Rough figures, taken from calculations and perturbed at random.

In this work, the unrelaxed W_sep for amorphous ZrO2 with a crystalline AgIr overlayer, with 4.5 O/nm² at the interface (remark: a learned potential made the glass) at the approximate DFT-r2SCAN level is about 2.72 J m⁻².
System: the Hf(Al)-Ca(Al) associate in corundum (Al2O3); functional: approximate DFT-HSE06; binding energy (energy released on pairing) for neutral defects: about 6.6 eV.
[approximate DFT-r2SCAN] The binding energy (energy released on pairing) for (Ti(Hf)–N(i))^{•} from Ti(Hf)^{×} + N(i)^{•} for the N(i)-Ti(Hf) associate in m-HfO2 (remark: Ti_Hf–N_i can rearrange into a lower defect; N_i can rearrange into a lower defect) is about 0.67 eV.
Approximate DFT-HSE06 E(dopant in In0.5Ga0.5P) − E(dopant in GaAs) for Be replacing Ga or In at the interface of In0.5Ga0.5P grown on GaAs(001) (1.56×10¹⁴ per cm²): 0.3 eV.
The approximate DFT-HSE06 data give the binding energy (energy released on pairing) for neutral defects for the Y(Ca)-O(F) associate in CaF2 (Fm-3m) as 5.64 eV.
Approximate PBE0 | the Y(Hf)-S(O) associate in monoclinic HfO2 (P21/c) (remark: a level of S_O–Y_Hf may be missing) | (+3/+1) charge transition level above the VBM | 2.59 eV
In this work, the binding energy (energy released on pairing) for neutral defects for S on N's site next to interstitial H in BN (F-43m) at the approximate DFT-HSE06 level is about 3.99 eV.
If you need the separation work for Cmcm VB(010) on Pnma LaYO3(001) (remark: this method failed a lab check: work of separation), approximate r2SCAN+rVV10 gives about 2.33 J m⁻².
The approximate r2SCAN+rVV10 with HSE06 band edges result for the valence band offset Ev(bottom layer) − Ev(top layer) of the 2D heterostructure Bi2Te2S/ZrS3 (remark: this method failed a lab check: barrier for holes) is -0.94 eV.
When the Li(i)-Zn(Ga) associate in beta-Ga2O3 (C2/m) is treated with approximate PBE0, the (+2/+1) charge transition level above the VBM is about 0.70 eV.
For substitutional In on Si site 1 of plane 3, with 4 Si nearest neighbors, in sample 2 of an amorphous Ti0.33Si0.67 contact to Si, we find the approximate r2SCAN (Ansatz, on VASP's structure) segregation energy E_seg from the bulk to be about -0.42 eV.
Based on approximate DFT-r2SCAN, the Qd for vacancy-mediated Zn diffusion on the Au sublattice in fcc Au is estimated at 0.77 eV.
The entry for Se in place of N at the interface of In0.25Ga0.75N on GaN(0001) (0.95×10¹⁴ per cm²) records the approximate DFT-r2SCAN impurity segregation energy (interface minus bulk GaN) as -0.72 eV.
The value we adopt for the approximate DFT-r2SCAN Qd of vacancy-mediated Zr diffusion on the Ru sublattice in hcp Ru is 4.65 eV.
Note that the approximate r2SCAN+rVV10 with HSE06 band edges p-SBH for a fcc Al(111)/hexagonal Si3N4(0001) Schottky contact (remark: this method failed a lab check: a barrier's change between two metals on one substrate) is about 1.21 eV.
